# Predictions of a model fitted to DFT (not calculations)

## strontium bismuth selenide Sr4Bi2Se (space group P21/c), at 300 kelvin
ML-r²SCAN results
isotopically pure κ_ph: 0.64 W m⁻¹ K⁻¹

## BrCa5Cr3O12 (space group P63), at 300 kelvin
ML-r2SCAN+U results
isotopically pure κ_ph: 1.16 W m⁻¹ K⁻¹

## Ba2HfO6Si (space group P4mm), at 300 kelvin
ML-r²SCAN results
isotopically pure κ_ph: 7.1 W m⁻¹ K⁻¹

## Dy2O2(CN2) (space group P-3m1)
ML-r²SCAN results
mean κ_lat at 300 K with no phonon–isotope scattering (r2SCAN phonon BTE): 9.2 W m⁻¹ K⁻¹

## copper indium telluride CuIn5Te8 (space group P-42m)
ML-r2SCAN+rVV10 results
mean κ_lat at 300 K with no phonon–isotope scattering (r2SCAN phonon BTE): 2.85 W m⁻¹ K⁻¹

## SrPrInGa2O7 (space group P-1), at 300 K
ML-r²SCAN results
isotopically pure κ_ph: 2.82 W m⁻¹ K⁻¹

## Ge5Si4Sn3 (space group P-43m), temperature: 300
ML-r2SCAN+rVV10 results
mean κ_lat at 300 K with no phonon–isotope scattering (r2SCAN phonon BTE): 33 W m⁻¹ K⁻¹

## Mn2O14P4Ra (space group P-1), at 300 kelvin
ML-r2SCAN+U results
isotopically pure κ_ph: 2.91 W m⁻¹ K⁻¹

## Tl2ZnSiTe2Se2 (space group C2), at 300 K
ML-r²SCAN results
isotopically pure κ_ph: 0.35 W m⁻¹ K⁻¹

## LiSbO2 (space group P21/c)
ML-r²SCAN results
mean κ_lat at 300 K with no phonon–isotope scattering (r2SCAN phonon BTE): 3.3 W m⁻¹ K⁻¹

## scandium vanadium indium selenide ScVIn5Se10 (space group C2/m), at 300 kelvin
ML-r²SCAN results
isotopically pure κ_ph: 2.23 W m⁻¹ K⁻¹

## yttrium nickel tin oxide Y2NiSnO6 (space group P21/c), at 300 kelvin
ML-r2SCAN+U results
isotopically pure κ_ph: 5.0 W m⁻¹ K⁻¹

## cesium mercury chloride CsHgCl3 (space group Pnma), at 300 kelvin
ML-r²SCAN results
isotopically pure κ_ph: 0.41 W m⁻¹ K⁻¹

## barium calcium scandium fluoride BaCaSc2F10 (space group Ima2), at 300 kelvin
ML-r²SCAN results
isotopically pure κ_ph: 1.44 W m⁻¹ K⁻¹

## O8Si3Sn (space group P3221)
ML-r²SCAN results
mean κ_lat at 300 K with no phonon–isotope scattering (r2SCAN phonon BTE): 2.48 W m⁻¹ K⁻¹

## barium palladium oxide Ba2Pd3O8 (space group Ama2), at 300 kelvin
ML-r²SCAN results
isotopically pure κ_ph: 7.6 W m⁻¹ K⁻¹

## Be3Se2Te (space group Cmc21), temperature: 300
ML-r2SCAN+rVV10 results
mean κ_lat at 300 K with no phonon–isotope scattering (r2SCAN phonon BTE): 54 W m⁻¹ K⁻¹

## Nb2RuPdSn2 (space group I-42d), at 300 K
ML-r²SCAN results
isotopically pure κ_ph: 11.7 W m⁻¹ K⁻¹

## Er5F5O15Se3Te2 (space group P21/c), at 300 kelvin
ML-r²SCAN results
isotopically pure κ_ph: 1.46 W m⁻¹ K⁻¹

## MnPdF6 (space group R-3), at 300 K
ML-r2SCAN+U results
isotopically pure κ_ph: 7.2 W m⁻¹ K⁻¹

## potassium aluminum indium antimonide K6AlInSb4 (space group Cmcm), at 300 kelvin
ML-r2SCAN+rVV10 results
isotopically pure κ_ph: 0.53 W m⁻¹ K⁻¹

## AlAsSi4 (space group Pmn21), at 300 kelvin
ML-r2SCAN+rVV10 results
isotopically pure κ_ph: 49 W m⁻¹ K⁻¹

## BrNZn2 (space group I-42d)
ML-r2SCAN+rVV10 results
mean κ_lat at 300 K with no phonon–isotope scattering (r2SCAN phonon BTE): 1.77 W m⁻¹ K⁻¹

## Cs3H15Ir2PtSr (space group I212121), temperature: 300
ML-r2SCAN+rVV10 results
mean κ_lat at 300 K with no phonon–isotope scattering (r2SCAN phonon BTE): 1.04 W m⁻¹ K⁻¹